{"compound": "orthorhombic CaGaO₄Sc", "space_group": "Pnma, No. 62", "method": "ML-r²SCAN", "hole effective mass m_h* [mₑ]": 2.79}